Estimates from a network trained on simulations for possibly hypothetical materials:

With ML-r2SCAN with spin–orbit coupling, we obtain for As3IrO4S2 (space group P2_1/m, #11) a spin splitting ΔEVB of 0.0 meV.
Calculations on B20H14N2O2 (space group P21/c) with ML-r2SCAN with spin–orbit coupling yield a spin splitting ΔEVB of 0.0 meV.
With ML-r2SCAN with spin–orbit coupling, we obtain for C4H9ClN2 (space group C2/c, #15) a spin splitting ΔEVB of 0.0 meV.
With ML-r2SCAN with spin–orbit coupling, we obtain for Br10Ca3Cs2Rb4S (space group P2_1, #4) a spin splitting ΔEVB of 0.0 meV.
With ML-r2SCAN with spin–orbit coupling, we obtain for La9S21Tl5 (space group R3, #146) a spin splitting ΔEVB of 0.6 meV.
With ML-r2SCAN with spin–orbit coupling, we obtain for CdC10N2H8I2 (space group Cmmm, #65) a spin splitting ΔEVB of 0.0 meV.
With ML-r2SCAN with spin–orbit coupling, we obtain for C14H15Cl2O3Zn (space group P-1, #2) a spin splitting ΔEVB of 0.0 meV.
Calculations on Ba3O5Sc2Te (space group P4/mmm, #123) with ML-r2SCAN with spin–orbit coupling yield a spin splitting ΔEVB of 0.0 meV.
With ML-r2SCAN with spin–orbit coupling, we obtain for CrCsKO4 (space group P2_1/m, #11) a spin splitting ΔEVB of 0.0 meV.
With ML-r2SCAN with spin–orbit coupling, we obtain for As2Ba6PSb (space group P2_1/c, #14) a spin splitting ΔEVB of 0.0 meV.
With ML-r2SCAN with spin–orbit coupling, we obtain for K3Ca2PaPo6 (space group C2/m) a spin splitting ΔEVB of 0.0 meV.
With ML-r2SCAN with spin–orbit coupling, we obtain for Rb2Mo2O7 (rubidium dimolybdate) (space group C2/m, #12) a spin splitting ΔEVB of 0.0 meV.
Calculations on BaAgAs (space group F-43m) with ML-r2SCAN with spin–orbit coupling yield a spin splitting ΔEVB of 0.0 meV.
Calculations on Ni3GeTe2F6 (space group C2) with ML-r2SCAN with spin–orbit coupling yield a spin splitting ΔEVB of 11.9 meV.
Calculations on Cd5SeTe4 (space group R3m, #160) with ML-r2SCAN with spin–orbit coupling yield a spin splitting ΔEVB of 0.0 meV.
With ML-r2SCAN with spin–orbit coupling, we obtain for C9H20Cl2O4Ge (space group P-1, #2) a spin splitting ΔEVB of 0.0 meV.
With ML-r2SCAN with spin–orbit coupling, we obtain for BF4HgI (space group C2, #5) a spin splitting ΔEVB of 15.6 meV.
With ML-r2SCAN with spin–orbit coupling, we obtain for AlGaS5Sr2 (space group Cmc2_1, #36) a spin splitting ΔEVB of 0.1 meV.
With ML-r2SCAN with spin–orbit coupling, we obtain for CO14Sm2Sr3Ti3 (space group Pmn2_1, #31) a spin splitting ΔEVB of 0.1 meV.
With ML-r2SCAN with spin–orbit coupling, we obtain for Sr3ZnSi2 (space group P21/c) a spin splitting ΔEVB of 0.0 meV.
With ML-r2SCAN with spin–orbit coupling, we obtain for AsBiIr (space group P2_1/c, #14) a spin splitting ΔEVB of 0.0 meV.
With ML-r2SCAN with spin–orbit coupling, we obtain for PbTe4Y2 (space group Pnma, #62) a spin splitting ΔEVB of 0.0 meV.
Calculations on Ag3(NO3)2(OsCN) (space group P-1) with ML-r2SCAN with spin–orbit coupling yield a spin splitting ΔEVB of 0.0 meV.
With ML-r2SCAN with spin–orbit coupling, we obtain for GaO3Sc (space group R-3, #148) a spin splitting ΔEVB of 0.0 meV.
Calculations on C16H20Br2N4O4 (space group C2, #5) with ML-r2SCAN with spin–orbit coupling yield a spin splitting ΔEVB of 3.6 meV.
Calculations on C7H8BrNO3S (space group Cc, #9) with ML-r2SCAN with spin–orbit coupling yield a spin splitting ΔEVB of 1.0 meV.
Calculations on Mg2O6SiSn (space group C2/c, #15) with ML-r2SCAN with spin–orbit coupling yield a spin splitting ΔEVB of 0.0 meV.
With ML-r2SCAN with spin–orbit coupling, we obtain for Ga2Te2S (space group Imm2) a spin splitting ΔEVB of 14.1 meV.
With ML-r2SCAN with spin–orbit coupling, we obtain for Mg4MnS5 (space group I-4, #82) a spin splitting ΔEVB of 0.0 meV.
With ML-r2SCAN with spin–orbit coupling, we obtain for AsCoNa2Se4 (space group P2/m, #10) a spin splitting ΔEVB of 0.0 meV.
With ML-r2SCAN with spin–orbit coupling, we obtain for As4Hf3Ni3 (space group I-43d, #220) a spin splitting ΔEVB of 16.9 meV.
Calculations on S4Sn5Te (space group I4, #79) with ML-r2SCAN with spin–orbit coupling yield a spin splitting ΔEVB of 77.0 meV.